# Neural-network predictions for possibly hypothetical materials (not simulated directly)

When the Nb₃Au₂–InAlP₂(110) interface is calculated with ML-r²SCAN, the interfacial energy is 0.45 J/m^2. When monolayer MoSi2N4 on Os(10-10) is calculated with ML-r2SCAN+rVV10 with HSE06 band edges (remark: this method failed a lab check), the Schottky barrier to the conduction band is 0.49 eV. When Cu₂ZrB₂ (space group No. 139) is calculated with ML-r²SCAN, the electrical resistivity at 300 K is 9.7 micro-ohm cm. When β-AlIn0.25Ga0.75O3/β-Al1.5In0.25Ga0.25O3 on β-Ga2O3(010) is calculated with an ML model of a dielectric-dependent hybrid+SOC (remark: this method failed a lab check), the conduction-band offset (β-Al₁.₅In₀.₂₅Ga₀.₂₅O₃ minus β-AlIn₀.₂₅Ga₀.₇₅O₃) is 0.35 eV. We ran ML-r²SCAN on the (113) surface of PbGe3 (space group P-4m2) and found that its ΔE_CO* (r2SCAN) is -0.57 eV. We ran ML-r²SCAN on Pd₄RhMg (space group No. 140) and found that its plasma energy ħω_p is 4.28 eV. When the (010) surface of Fe₃Pa₂Li₂Ge₅O₂₀ (space group No. 62) (from the bulk band edges) is calculated with ML-HSE, the IP is 6.42 eV. We ran ML-r²SCAN on magnesium niobate (space group No. 5) and found that its high-frequency dielectric constant is 4.53.